Estimates, from a fitted model

Columns: ML-estimated Debye temperature [K]; ML-estimated highest optical phonon frequency [cm^-1]; ML-estimated melting point [K]; ML-estimated Vickers hardness [gigapascals]; ML-estimated formation enthalpy [eV/atom]
In5 Ni6 Si1 = 311, 344, 1300, 5.9, -0.29
Ni1 O11 Os2 Sr3 Y2 = 394, 737, 1900, 9.0, -2.6
Ag2 Ga1 Gd1 = 185, 162, 1300, 2.14, -0.40
KCrAs2Os = 203, 332, 1400, 4.12, -0.31
Ge2 Ho1 Rh2 = 313, 295, 1900, 5.1, -0.9
Al1 Br1 Pd2 (I4/mmm, tetragonal) = 189, 319, 1100, 2.41, -0.79
Ag1 Nb1 Si1 = 391, 414, 1800, 6.9, -0.34
Ba1 Bi2 = 142, 111, 1100, 1.24, -0.76
C1 Ge1 La1 (Pnma, orthorhombic) = 309, 839, 1800, 4.24, -0.50
Nb1 P1 Ti1 = 499, 428, 2500, 10.3, -1.1
La₃Pd₂₀P₀.₇₅As₅.₂₅ = 237, 266, 1400, 3.54, -0.67
K5Yb3P2O12 = 362, 986, 1700, 5.7, -3.0
TmBr3 = 139, 212, 1200, 0.67, -2.2
Ag3 Fe1 Ga3 Se1 Te6 = 182, 235, 960, 1.99, -0.32
SnHgGe14 = 281, 279, 760, 4.66, 0.04
Re₀.₇₈Rh₀.₂₂ = 411, 201, 2700, 7.3, -0.15